Values estimated by a neural network for known or invented materials (not simulated directly).

* cubic Sc5PtPd4 (space group F-43m): ML-DFT (r2SCAN) shear modulus 37 GPa
* TiS on InAlP2(110): ML-r²SCAN with HSE06 band edges (remark: this method failed a lab check) electron barrier 1.1 eV
* Ru(0001) on MgO(001) (rock salt structure): ML-r²SCAN+rVV10 with HSE06 band edges electron barrier 3.8 eV
* Ta2Se contact to c-BN(001): ML-r²SCAN with HSE06 band edges (remark: this method failed a lab check) electron barrier 3.1 eV
* Ti(0001) deposited on Ta-terminated ε-Fe2N-type Ta2N(10−11): ML-r²SCAN+rVV10 (remark: this method failed a lab check) work of separation 4.7 J/m²
* monolayer PtSe2 on PdBi2: ML-r²SCAN+rVV10 unrelaxed work of separation 0.4 J/m²
* Ba0.5Sr0.5Zr0.25Sn0.75O3/LaAl0.25Sc0.75O3 (substrate: AgTa0.25Nb0.75O3(001)): an ML model of a dielectric-dependent hybrid + SOC (remark: this method failed a lab check) hole barrier from the first layer into the second -0.7 eV
* amorphous Si0.41Zr0.38Al0.21O1.895: ML-r²SCAN with HSE06's shift (remark: a learned potential made the glass; this method failed a lab check) estimated Tauc gap 5.6 eV
* amorphous In0.37Si0.26Bi0.19Mg0.18O1.54: ML-r²SCAN+rVV10 (remark: a learned potential made the glass) formation energy -2.3 eV/atom
* BaAu2O4(110) covered by Cu3Sn(001): ML-r²SCAN+rVV10 (remark: this method failed a lab check) work of separation 2.3 J/m²
* InAlN2 (space group Pna21), C on In's site: ML-hybrid DFT (HSE06) (remark: further charges may be stable) transition level above valence band (0/-1) 2.8 eV
* rhombohedral MgMnO3 (space group R-3), 300 K: ML-DFT (r2SCAN) isotopically pure lattice thermal conductivity 22 W/(m K)
* cubic Li4Cu9Ag2F24 (space group P4332): ML-r²SCAN+U estimated band gap 1.9 eV
* C2/m MgV2O6(001) on R-3m NaTlO2(10-11): ML-r²SCAN+rVV10 with HSE06 band edges valence offset (film less substrate) -0.6 eV
* monoclinic LuSiBO5 (space group P21/c): ML-HSE06 with spin-orbit coupling estimated band gap 7.3 eV
* tetragonal Pa3Ge3PC2 (space group I4/mmm): ML-DFT (r2SCAN) shear modulus 78 GPa